ML estimates for known or invented materials (not first-principles results):

amorphous Zr66Nb34 oxide
functional: ML-r2SCAN+rVV10
remark: a learned potential made the glass
Young's modulus: 118 GPa

Fe<sub>2</sub>Al<sub>2</sub>Sr<sub>2</sub>SiO<sub>10</sub> (Cc)
functional: ML-DFT-r2SCAN
mean electron effective mass: 35 m_e

amorphous Ta72Ni28 oxynitride with 35% N
functional: an ML model of a learned potential
density: 6.09 g/cm³

La<sub>4</sub>H<sub>14</sub>N<sub>2</sub>O<sub>11</sub>S<sub>2</sub>U (C2/c)
functional: ML-r2SCAN+rVV10
hole mass: 8.4 m_e

Ti<sub>2</sub>Pd/GaAs(110) Schottky junction
functional: ML-r2SCAN with HSE06 band edges
remark: this method failed a lab check
electron barrier: 0.44 eV

bilayer ThZrSe4
functional: ML-r2SCAN+rVV10
remark: this method failed a lab check
work of separation: 0.275 J/m²

β-AlIn0.25Ga0.75O3/β-AlGaO3 on β-Ga2O3(−201)
functional: an ML model of a dielectric-dependent hybrid + SOC
remark: this method failed a lab check
hole barrier from the first layer into the second: 0.14 eV

Sc<sub>4</sub>LaN<sub>6</sub> (Cmcm), neutral N monovacancy, N-rich
functional: ML-DFT-r2SCAN
formation energy: -0.57 eV

Zn<sub>3</sub>GaSi<sub>3</sub>PdAu<sub>8</sub> (I4/mmm)
functional: ML-DFT-r2SCAN
mean linear thermal expansion at 300 K: 16.6 ppm/K

PH<sub>21</sub>C<sub>20</sub>N<sub>4</sub> (P-1)
functional: ML-DFT-r2SCAN
bulk modulus: 10.0 GPa

Au(111) on top of YTaO<sub>4</sub>(−111) (M′-fergusonite type)
functional: ML-r2SCAN+rVV10 with HSE06 band edges
electron barrier: 2.45 eV

La<sub>8</sub>P<sub>4</sub>Se<sub>3</sub> (C2/m)
functional: ML-r2SCAN+rVV10
bulk modulus: 67 GPa

amorphous MgSbSe (atomic ratio Mg:Sb:Se = 10:57:33)
functional: ML-r2SCAN+rVV10
remark: a learned potential made the glass
density: 5.46 g/cm³

BeK<sub>2</sub>SiS<sub>4</sub> (C2/c)
functional: ML-r2SCAN+rVV10
hole mass: 1.55 m_e

Th<sub>3</sub>Hf<sub>3</sub>TbSr(1 1 0) surface (P-4m2)
functional: ML-RPBE
adsorption energy of O by RPBE: -2.97 eV

ZnMgGe<sub>2</sub>As<sub>3</sub>P(1 1 0) surface (Pbcm)
functional: ML-r2SCAN+rVV10
ionization energy: 5.08 eV

Ta<sub>3</sub>C<sub>2</sub> (P4/nmm)
functional: ML-DFT-r2SCAN
plasma frequency: 4.76 eV

bilayer GeGa
functional: ML-r2SCAN+rVV10
remark: this method failed a lab check
work of separation: 0.357 J/m²

V<sub>6</sub>Cl (P-31c)
functional: ML-DFT-r2SCAN
phonon-limited resistivity at 300 K: 144 μΩ cm

Pb(001) on top of ScPO<sub>4</sub>(100) (zircon type)
functional: ML-r2SCAN+rVV10
remark: this method failed a lab check
work of separation: 0.35 J/m²

CuPd(110) on LiTaO3(11−20) (lithium niobate structure)
functional: ML-r2SCAN+rVV10 with HSE06 band edges
electron barrier: 1.70 eV

rhombohedral Al<sub>6</sub>Ge<sub>5</sub>(11-20)/SrMgI<sub>4</sub>(112) (I4<sub>1</sub>/a) heterojunction
functional: ML-r2SCAN+rVV10 with HSE06 band edges
valence offset (film less substrate): 2.46 eV

amorphous Na<sub>16.9</sub>Al<sub>16</sub>Si<sub>11.6</sub>O<sub>55.6</sub>
functional: ML-r2SCAN+rVV10
remark: a learned potential made the glass
formation energy: -2.87 eV/atom

HfTa4Nb2 (Ama2)
functional: ML-DFT-r2SCAN
estimated band gap: 0.00 eV